Estimates for ideal, clean interfaces

Calculations on Pnma PtGe(001) on Fm-3m Ag(100) with ML-estimated r2SCAN+rVV10 yield a work per unit area to separate the interface into two free surfaces of 1.92 J/m^2.
With ML-estimated r2SCAN+rVV10, we obtain for MgB$_2$ (10-10) deposited on V$_8$N (100) a work per unit area to separate the interface into two free surfaces of 6.24 J/m^2.
With ML-estimated r2SCAN+rVV10, we obtain for PtCoO$_2$ (0001) deposited on tetragonal ZrO$_2$ (101) (remark: this method failed a lab check: work of separation) a work per unit area to separate the interface into two free surfaces of 2.69 J/m^2.
With ML-estimated r2SCAN+rVV10, we obtain for Pm-3m ScPt3(100) on C2/m Sr2Ru3O10(10-1) a work per unit area to separate the interface into two free surfaces of 3.72 J/m^2.
With ML-estimated r2SCAN+rVV10, we obtain for MoB (001) deposited on Sb$_2$Te$_3$ (0001) (remark: this method failed a lab check: work of separation) a work per unit area to separate the interface into two free surfaces of 1.03 J/m^2.
With ML-estimated r2SCAN+rVV10, we obtain for KBrO$_3$ (11-20) deposited on BaMg$_2$P$_2$ (10-11) a work per unit area to separate the interface into two free surfaces of 0.63 J/m^2.
With ML-estimated r2SCAN+rVV10, we obtain for TiSi$_2$ (010) [Cmcm] deposited on hexagonal NbN (10-11) a work per unit area to separate the interface into two free surfaces of 3.58 J/m^2.
With ML-estimated r2SCAN+rVV10, we obtain for TiTe$_2$ (0001) deposited on Pt$_2$Ge$_3$ (001) a work per unit area to separate the interface into two free surfaces of 0.71 J/m^2.